Estimates, from a fitted model

Columns: ML-estimated band gap energy [electron volts]; ML-estimated modulus of elasticity [gigapascals]
Na₀.₅Li₀.₅TlI₄O₁₂: 3.6, 39
B2Cd3MoO9: 3.3, 100
PbSn₃Rb₄I₁₂: 1.3, 18
Rb₂TeFeBr₆: 1.8, 19
CaZnSe2O6: 5.0, 64
SnCdAg₂S₄: 1.8, 41
Mo₀.₄W₀.₆S₁.₄₄Se₀.₅₆: 1.9, 100
K₀.₄₅Cs₂.₅₅SbSe₃: 2.2, 18
In0.9Ga0.1As: 0.48, 73
AlVTe₁.₉₅W₀.₀₅O₈: 2.8, 90
Ag₂Sc₂SeS₃: 1.7, 72
Co₀.₉₈In₀.₀₂Sb₂: 0.18, 160
Sn₂P₅RhS₁₆: 1.9, 34
Cd₄P₁.₆N₀.₄Cl₃: 2.2, 47
Y₀.₁₃In₀.₈₇N: 1.4, 140
As5BrO7: 3.6, 38
Eu₀.₉₄Ba₀.₀₆H₂ [No. 62]: 1.8, 61
Zr₀.₆₁Ti₀.₃₉S₃: 1.5, 65
Re₀.₁₅Mo₀.₈₅Se₂: 1.4, 80
TlAg2PS4: 2.4, 33
Ga2Hg2Se2S3 [P-3m1]: 2.0, 49
Cd₀.₁Ni₀.₉O: 3.5, 210
CdCo₃TiO₇: 1.7, 180
Dy0.8Y3.2Te3S4: 1.3, 67
Tl₀.₃In₀.₇Br₃: 3.0, 18
Br₀.₃₂CsI₂.₆₈Pb: 1.9, 18
Tl₂ZrRb₂S₄ [No. 132]: 2.5, 29
Fe₂BAs₃O₁₂: 3.1, 100
GeBSbS₄: 2.3, 34
Sr2Zn0.4Cd0.6S3: 3.2, 73
Ta₂Tl₂NdTe₇: 0.28, 46
Ag₃As₀.₉Bi₀.₁S₃ [No. 161]: 2.0, 20